MnHg$_{2}$Te$_{3}$ in Imm2 by ML-r2SCAN => predicted band gap 0.49 eV
film of Au (111) on ThO$_{2}$ (111) (fluorite structure) by ML-r2SCAN+rVV10 (remark: this method failed a lab check) => work of separation 0.76 J/m²